Sc2TlP (scandium thallium phosphide) in P63/mmc / ML-r²SCAN / reflectivity at 550 nm: 46.9 %
LaCo2AsN in Cmcm / ML-r²SCAN / reflectivity at 550 nm: 45.8 %
HoNiSb2 (holmium nickel antimonide) in P4/nmm / ML-r²SCAN / reflectivity at 550 nm: 45.1 %
Hf-Zr-Mo-La compound HfZrMoLa in F222 / ML-r²SCAN / reflectivity at 550 nm: 57.4 %